P4/mmm CoPt(101) on P42/n Ag4SiO4(110) was studied in ML-r2SCAN+rVV10 with HSE06 band edges (remark: this method failed a lab check), where its φBn equals 0.57 eV. Within ML-r2SCAN+rVV10 with HSE06 band edges, half-Heusler ZrCoBi(110) covered by cubic MgPd(100) (remark: this method failed a lab check) is found to have a φBn of 0.60 eV. orthorhombic Mg2SiO4(010) covered by tetragonal WSi2(001) was studied in ML-r2SCAN+rVV10 with HSE06 band edges (remark: this method failed a lab check), where its φBn equals 2.25 eV. Within ML-r2SCAN+rVV10 with HSE06 band edges, rhombohedral BaTiF6(11-20) covered by cubic ZrN(100) (remark: this method failed a lab check) is found to have a φBn of 0.55 eV. Within ML-r2SCAN+rVV10 with HSE06 band edges, orthorhombic K2PtS2(011) covered by tetragonal Sn(100) (remark: this method failed a lab check) is found to have a φBn of 1.21 eV. γ-Mg2GeO4(110) covered by cubic AuZn(100) was studied in ML-r2SCAN+rVV10 with HSE06 band edges (remark: this method failed a lab check), where its φBn equals 1.62 eV. orthorhombic SrH2(100) covered by fcc Cu(100) was studied in ML-r2SCAN+rVV10 with HSE06 band edges (remark: this method failed a lab check), where its φBn equals 1.36 eV. orthorhombic SnS(100) covered by B2 ThTe(100) was studied in ML-r2SCAN+rVV10 with HSE06 band edges (remark: this method failed a lab check), where its φBn equals 0.20 eV. cubic CaS(100) covered by cubic ZrRu(100) was studied in ML-r2SCAN+rVV10 with HSE06 band edges (remark: this method failed a lab check), where its φBn equals 0.63 eV. Within ML-r2SCAN+rVV10 with HSE06 band edges, mullite-type Bi2Al4O9(100) covered by tetragonal YSi2(101) (remark: this method failed a lab check) is found to have a φBn of 0.91 eV. tetragonal PdS(100) covered by WC-type ZrTe(11-20) was studied in ML-r2SCAN+rVV10 with HSE06 band edges (remark: this method failed a lab check), where its φBn equals -0.10 eV. P-3m1 Ta2C(01-11) on Fm-3m LaP(100) was studied in ML-r2SCAN+rVV10 with HSE06 band edges (remark: this method failed a lab check), where its φBn equals -0.50 eV.